Estimates for ideal, clean interfaces

{"formula": "TaSi₂ (101̄0)/Hf₅Al₃N (101̄0)", "xc": "estimated r2SCAN+rVV10", "ideal work of separation (W_sep) [J m-2]": 3.6}